Values estimated by a neural network (not first-principles results):

compound	space group	method	maximum on-site magnetic moment [μ_B]
AlCuMnO₃	R3m	ML-r2SCAN+U	4